ML estimates for materials that may not exist:

ML-DFT-r2SCAN run on ZnBeTe2 in Pmn21 finished: bulk modulus = 54 GPa
ML-DFT-r2SCAN run on Sc4PdAl3 in P4/mmm finished: bulk modulus = 88 GPa
ML-r2SCAN+rVV10 run on C8H14ClN3O4S in P21 finished: bulk modulus = 15.9 GPa
ML-DFT-r2SCAN run on Ba3Co2Si3 in Cmcm finished: bulk modulus = 33.8 GPa